Q: What does ML-HSE06 give for the (110) surface plane of zinc-blende LaN (from the bulk band edges)?
A: The ionization energy is 2.95 eV.